Machine-learning estimates, not calculations

estimated r²SCAN+rVV10 gives cubic YB6(111) covered by cubic Na(100) a work of separation of 0.8 J/m².

estimated r²SCAN+rVV10 predicts that tetragonal Ga2AsP(001) [zincblende (100)] covered by cubic CoAl(110) (remark: this method failed a lab check: work of separation) has a work of separation of 1.9 J/m².